Machine-learning estimates, not calculations

estimated HSE06 predicts that Cd on the Hf sublattice next to a single C atom replacing Hf in monoclinic HfO2 in P21/c has a binding energy (positive if they attract) (Fermi level at the conduction band's bottom) of -1 eV. estimated HSE06 gives the Ag_Ga-P_O complex in beta-Ga2O3 in C2/m (remark: shallow levels aren't counted) a distance of the +5/+3 level below the conduction band of 2.71 eV. surrogate HSE06 predicts that a Ni_Zr substitution paired with an O_i interstitial in baddeleyite (ZrO2) (remark: shallow levels aren't counted) has a -1/-2 ionization level above the VBM of 1.86 eV. surrogate HSE06 gives an extra, interstitial Cl atom beside a missing Si atom in 3C-SiC (remark: shallow levels aren't counted) a +1/0 level relative to the VBM of 0.52 eV. estimated HSE06 predicts that interstitial Cr atoms carrying total charge +2 in wurtzite GaN has an activation energy for migration of 1.51 eV.